Surrogate-model predictions

## sapphire (Al2O3), In on Al's site next to In on Al's site
ML-predicted HSE06 results
remark: shallow levels aren't counted
transition level above valence band (+1/0): 0.31 eV

## 3C-SiC, Ti at a site normally held by C with an interstitial N atom as its nearest neighbour
ML-estimated HSE06 results
binding energy of the complex formed via Ti_C(+2) + N_i(+1) → Ti_C–N_i(+3): 0.76 eV

## monoclinic HfO2 in P21/c, As substituting for O paired with substitutional Ti on the Hf sublattice
ML-predicted HSE06 results
remark: shallow levels aren't counted
transition level above valence band (-2/-3): 5.67 eV